Neural-network predictions for known or invented materials

We ran ML-r2SCAN meta-GGA on YRh2 on Ga2AsP(001) and found that its areal energy density of the interface is -0.05 J m⁻². We ran ML-r2SCAN meta-GGA on Zr2Ag on GaN(000-1) and found that its areal energy density of the interface is -0.69 J m⁻². We ran ML-r2SCAN+rVV10 on Ba$_2$TiO$_4$(001) covered by hexagonal MoTe$_2$(0001) (remark: this method failed a lab check) and found that its work of separation is 0.28 J m⁻². When S$_2$SiO$_8$ (C2/m) is calculated with an ML model of an optimally tuned hybrid, the estimated E$_{gap}$ is 10.09 eV. When a boron atom occupying a carbon lattice site (B$_{C}$) in magnesium methanide (Fm-3m) is calculated with ML-DD-RSH-CAM (remark: further charges may be stable), the trap level E$_t$ − E$_v$ (+/0) is 0.38 eV. When the (10-10) surface of Cd3(BO3)2 (R-3c) (from the bulk band edges) is calculated with ML-HSE06 hybrid DFT, the ionization energy is 7.27 eV. We ran ML-r2SCAN with HSE06's shift on S$_{0.34}$Se$_{0.32}$Ge$_{0.29}$Bi$_{0.05}$ glass (remark: a learned potential made the glass; this method failed a lab check) and found that its estimated optical band gap (Tauc) is 1.88 eV. We ran ML-r2SCAN meta-GGA on Cu$_4$Ga$_3$AlSe$_8$ (P1) and found that its modulus of rigidity is 31.9 GPa.